PtSr (#63)
functional: ML-r²SCAN
electrical resistivity at 300 K: 30 μΩ cm

CaAuGaAl (Amm2)
functional: ML-PBEsol+SOC
electrical resistivity at 300 K: 19 μΩ cm